{"formula": "BeTe2Zn", "sg": "P-4m2, No. 115", "case": "Mg at an interstitial site (Mg_i)", "xc": "an ML model of the study of a defect (r2SCAN, against HSE06's band edges)", "remark": "further charges may be stable", "formation energy of the defect with the Fermi level at mid-gap, under growth conditions that favour it [eV]": 3.00}
{"formula": "FeTeSe", "sg": "P213", "xc": "ML-r²SCAN", "ε∞ (r2SCAN)": 19.1}
{"formula": "ScGa/F-terminated diamond(001) interface", "xc": "ML-r²SCAN", "energy per unit interface area [J/m²]": -2.63}
{"formula": "BaScTi", "sg": "P4/nmm, No. 129", "xc": "ML-r²SCAN", "G-modulus [GPa]": 12.5}
{"formula": "Ba2CuNi3Si4", "sg": "P-4m2, No. 115", "xc": "ML-r²SCAN", "enthalpy of formation [eV/atom]": -0.37}
{"formula": "CaLa3Sn12(001)", "sg": "P4/mmm, No. 123", "xc": "ML-r²SCAN", "r2SCAN-calculated nitrogen adsorption energy ΔE_N [eV]": 0.46}
{"formula": "nickel stannate (NiSnO3)", "sg": "R-3, No. 148", "xc": "ML-r²SCAN", "remark": "without LO-TO splitting", "ω_max(Γ) [cm^-1]": 640}
{"formula": "TaB2/CdS(10-10) interface", "xc": "ML-r²SCAN", "energy per unit interface area [J/m²]": 0.69}
{"formula": "cobalt containing dissolved boron at 450 kelvin", "xc": "ML-r²SCAN", "intergranular segregation free energy [eV]": -1.48}
{"formula": "amorphous Si0.49Sc0.3La0.16Ti0.05O1.77", "xc": "an ML model of a learned potential", "mass per unit volume [g cm⁻³]": 3.49}
{"formula": "Ba3Se4SiTe", "sg": "I4/mcm, No. 140", "case": "temperature: 300", "xc": "ML-r2SCAN+rVV10", "average lattice thermal conductivity κL at 300 K without isotope scattering (Boltzmann transport equation, r2SCAN) [W m-1 K-1]": 0.67}
{"formula": "Ru3Sc2W", "sg": "Imm2, No. 44", "xc": "ML-r²SCAN", "plasma frequency ωp [eV]": 4.05}
{"formula": "Cr2CuNaS3Sn2Te3", "sg": "Pnma, No. 62", "xc": "ML-r2SCAN+rVV10", "G-modulus [GPa]": 26.6}
{"formula": "Cd0.75Zn0.25Se/Hg0.1875Cd0.125Mg0.6875Se, pseudomorphic on Zn0.375Cd0.625Se(001)", "xc": "ML-HSE06 + SOC", "remark": "this method failed a lab check", "valence-band edge of Zn0.25Cd0.75Se above that of Hg0.1875Cd0.125Mg0.6875Se [eV]": 0.36}
{"formula": "As2Ca2Zn", "sg": "Ibam, No. 72", "xc": "ML-r²SCAN", "hole effective mass mp* [m_e]": 0.51}
{"formula": "LaRu2Al2N", "sg": "P4/mmm", "case": "neutral Ru vacancy, Ru-rich", "xc": "ML-r²SCAN", "formation energy E_f [eV]": 1.58}